{"formula": "melt-quenched amorphous Si0.63Hf0.37OxNy (N/(N+O) = 0.5)", "xc": "ML-r2SCAN with HSE06's shift", "remark": "a learned potential made the glass; this method failed a lab check", "estimated Tauc gap [eV]": 4.02}
{"formula": "amorphous Fe37Ti30Sr20Nb13 oxide", "xc": "ML-r2SCAN with HSE06's shift", "remark": "a learned potential made the glass; this method failed a lab check", "estimated Tauc gap [eV]": 4.16}
{"formula": "melt-quenched amorphous Ge0.44In0.36Ga0.1Si0.1O1.77", "xc": "ML-r2SCAN with HSE06's shift", "remark": "a learned potential made the glass; this method failed a lab check", "estimated Tauc gap [eV]": 3.24}
{"formula": "melt-quenched amorphous B0.57Al0.25Si0.18OxNy (N/(N+O) = 0.33)", "xc": "ML-r2SCAN with HSE06's shift", "remark": "a learned potential made the glass; this method failed a lab check", "estimated Tauc gap [eV]": 5.33}
{"formula": "melt-quenched amorphous La0.55Ti0.36Al0.09O1.68", "xc": "ML-r2SCAN with HSE06's shift", "remark": "a learned potential made the glass; this method failed a lab check", "estimated Tauc gap [eV]": 4.67}
{"formula": "melt-quenched amorphous Ti0.54Ge0.46O2", "xc": "ML-r2SCAN with HSE06's shift", "remark": "a learned potential made the glass; this method failed a lab check", "estimated Tauc gap [eV]": 4.38}
{"formula": "amorphous Al97Ga3 oxide", "xc": "ML-r2SCAN with HSE06's shift", "remark": "a learned potential made the glass; this method failed a lab check", "estimated Tauc gap [eV]": 5.33}
{"formula": "amorphous Mg49B26Cu25 oxynitride with 43% N", "xc": "ML-r2SCAN with HSE06's shift", "remark": "a learned potential made the glass; this method failed a lab check", "estimated Tauc gap [eV]": 3.36}
{"formula": "melt-quenched amorphous Te0.5Al0.45Ta0.05O1.8", "xc": "ML-r2SCAN with HSE06's shift", "remark": "a learned potential made the glass; this method failed a lab check", "estimated Tauc gap [eV]": 3.93}
{"formula": "melt-quenched amorphous La0.71Sc0.2Al0.09O1.5", "xc": "ML-r2SCAN with HSE06's shift", "remark": "a learned potential made the glass; this method failed a lab check", "estimated Tauc gap [eV]": 5.13}
{"formula": "melt-quenched amorphous Al0.61B0.39OxNy (N/(N+O) = 0.1)", "xc": "ML-r2SCAN with HSE06's shift", "remark": "a learned potential made the glass; this method failed a lab check", "estimated Tauc gap [eV]": 5.93}
{"formula": "melt-quenched amorphous Si0.47Li0.46Al0.07O1.275", "xc": "ML-r2SCAN with HSE06's shift", "remark": "a learned potential made the glass; this method failed a lab check", "estimated Tauc gap [eV]": 6.51}
{"formula": "amorphous Ge57Te23Se20", "xc": "ML-r2SCAN with HSE06's shift", "remark": "a learned potential made the glass; this method failed a lab check", "estimated Tauc gap [eV]": 0.43}
{"formula": "melt-quenched amorphous Ag14Si69Te17", "xc": "ML-r2SCAN with HSE06's shift", "remark": "a learned potential made the glass; this method failed a lab check", "estimated Tauc gap [eV]": 0.62}
{"formula": "melt-quenched amorphous Si0.64Na0.18Al0.18O1.64", "xc": "ML-r2SCAN with HSE06's shift", "remark": "a learned potential made the glass; this method failed a lab check", "estimated Tauc gap [eV]": 6.55}
{"formula": "melt-quenched amorphous Mg0.48Ta0.34Bi0.18O1.6", "xc": "ML-r2SCAN with HSE06's shift", "remark": "a learned potential made the glass; this method failed a lab check", "estimated Tauc gap [eV]": 4.36}
{"formula": "melt-quenched amorphous As8S72Se20", "xc": "ML-r2SCAN with HSE06's shift", "remark": "a learned potential made the glass; this method failed a lab check", "estimated Tauc gap [eV]": 2.10}
{"formula": "amorphous La16Si12In4Te68", "xc": "ML-r2SCAN with HSE06's shift", "remark": "a learned potential made the glass; this method failed a lab check", "estimated Tauc gap [eV]": 1.14}
{"formula": "melt-quenched amorphous Sr0.73Ti0.27OxNy (N/(N+O) = 0.43)", "xc": "ML-r2SCAN with HSE06's shift", "remark": "a learned potential made the glass; this method failed a lab check", "estimated Tauc gap [eV]": 2.98}
{"formula": "melt-quenched amorphous Si0.92Sr0.08OxNy (N/(N+O) = 0.22)", "xc": "ML-r2SCAN with HSE06's shift", "remark": "a learned potential made the glass; this method failed a lab check", "estimated Tauc gap [eV]": 5.65}
{"formula": "melt-quenched amorphous Ge0.77Zn0.23O1.77", "xc": "ML-r2SCAN with HSE06's shift", "remark": "a learned potential made the glass; this method failed a lab check", "estimated Tauc gap [eV]": 3.93}
{"formula": "melt-quenched amorphous As45Sb8Sn18Te29", "xc": "ML-r2SCAN with HSE06's shift", "remark": "a learned potential made the glass; this method failed a lab check", "estimated Tauc gap [eV]": 0.33}
{"formula": "amorphous Sb9Hf4Se87", "xc": "ML-r2SCAN with HSE06's shift", "remark": "a learned potential made the glass; this method failed a lab check", "estimated Tauc gap [eV]": 1.32}
{"formula": "amorphous Al31Ga26B23Mg20 oxide", "xc": "ML-r2SCAN with HSE06's shift", "remark": "a learned potential made the glass; this method failed a lab check", "estimated Tauc gap [eV]": 4.64}
{"formula": "melt-quenched amorphous Ga18S69Sb13", "xc": "ML-r2SCAN with HSE06's shift", "remark": "a learned potential made the glass; this method failed a lab check", "estimated Tauc gap [eV]": 1.83}
{"formula": "melt-quenched amorphous Sr0.69Lu0.31O1.155", "xc": "ML-r2SCAN with HSE06's shift", "remark": "a learned potential made the glass; this method failed a lab check", "estimated Tauc gap [eV]": 4.01}
{"formula": "melt-quenched amorphous Ga10Sb2Te88", "xc": "ML-r2SCAN with HSE06's shift", "remark": "a learned potential made the glass; this method failed a lab check", "estimated Tauc gap [eV]": 0.56}
{"formula": "melt-quenched amorphous As30Ge22Sb48", "xc": "ML-r2SCAN with HSE06's shift", "remark": "a learned potential made the glass; this method failed a lab check", "estimated Tauc gap [eV]": 0.27}
{"formula": "melt-quenched amorphous Si0.97Al0.03OxNy (N/(N+O) = 0.28)", "xc": "ML-r2SCAN with HSE06's shift", "remark": "a learned potential made the glass; this method failed a lab check", "estimated Tauc gap [eV]": 5.60}
{"formula": "melt-quenched amorphous Ge25S34Sb41", "xc": "ML-r2SCAN with HSE06's shift", "remark": "a learned potential made the glass; this method failed a lab check", "estimated Tauc gap [eV]": 0.44}
{"formula": "melt-quenched amorphous Si0.43Ca0.38B0.19O1.525", "xc": "ML-r2SCAN with HSE06's shift", "remark": "a learned potential made the glass; this method failed a lab check", "estimated Tauc gap [eV]": 6.59}
{"formula": "melt-quenched amorphous Ga31Ge21S48", "xc": "ML-r2SCAN with HSE06's shift", "remark": "a learned potential made the glass; this method failed a lab check", "estimated Tauc gap [eV]": 1.24}